SrIr2O5 [R-3m] by ML-r²SCAN => maximum local moment m_max 0.351 μ_B
K₂ZnGa₃Ge₄ [P4̄m2] by ML-r²SCAN => minimum unscreened ħω_p over polarizations 0.95 eV
YGaCO(101̄0) surface [P6₃mc] by ML-r²SCAN => estimated surface electronic gap 1.54 eV
ZnAuMn [Pnma] by ML-r²SCAN => ε_2 at 0.75 eV excluding the intraband (Drude) term 46.6